Neural-network predictions for known or invented materials.

ML-r²SCAN+U gives Sb₇As₈PO₃₂ (I4₁/a) a predicted Eg of 3.56 eV.
ML-DFT (r2SCAN) predicts that Ba3Ag4Sn8 (C2/m) has a predicted Eg of 0.00 eV.